- silver antimonate/Ba₀.₅Ca₀.₅TiO₃ heterojunction, (001) orientation, at the in-plane lattice constant of BaTiO₃: an ML model of a dielectric-dependent hybrid with spin–orbit coupling (remark: this method failed a lab check) valence band offset ΔE_v (positive if lower in Ba₀.₅Ca₀.₅TiO₃) 0.4 eV
- Cs9BaW5TcO24 in P1: ML-DFT-HSE06 estimated band-gap energy 4.0 eV
- BaNaSF in P4/nmm, (102) surface: ML-DFT-r2SCAN IP 4.1 eV
- C₈H₁₂FNO₄S in #2: ML-r2SCAN+rVV10 ΔE_f -0.4 eV/atom
- amorphous Sc45Si33Y22 oxynitride with 10% N: ML-DFT-HSE06 (remark: a learned potential made the glass) estimated electronic band gap taking tail states into account 4.7 eV
- NaFeSi2 in Fm-3m, (210) surface: ML-r2SCAN+rVV10 electron work function 3.3 eV
- Zr2ZnFe4Co2Si3 in P4/mmm, (112) surface: ML-DFT-r2SCAN electron work function 4.4 eV
- β-Al₀.₇₅In₀.₅Ga₀.₇₅O₃/β-Ga₂O₃ heterojunction, (010) orientation, at the in-plane lattice constant of β-Al₁.₅Ga₀.₅O₃: an ML model of a dielectric-dependent hybrid with spin–orbit coupling (remark: this method failed a lab check) valence band offset ΔE_v (positive if lower in β-Ga₂O₃) 0.2 eV
- In₀.₁₂₅Ga₀.₈₇₅As/GaAs₀.₃₁₂₅Sb₀.₆₈₇₅ heterojunction, (110) orientation, at the in-plane lattice constant of ZnS₀.₈₁₂₅Se₀.₁₈₇₅: ML-HSE06 with spin–orbit coupling (remark: this method failed a lab check) valence band offset ΔE_v (positive if lower in GaAs₀.₃₁₂₅Sb₀.₆₈₇₅) -0.8 eV
- GaO₄Zr in #2, neutral vacancy on the O sublattice, O-rich: ML-DFT-PBEsol energy of formation 1.0 eV
- CuNi₃Pt₁₂ (001) surface in #123: ML-DFT-r2SCAN specific surface energy 2.0 J m-2
- cobalt disilicide (110)/ML antimony telluride: ML-r2SCAN+rVV10 with HSE06 band edges (remark: this method failed a lab check) Schottky barrier Φ_n -0.1 eV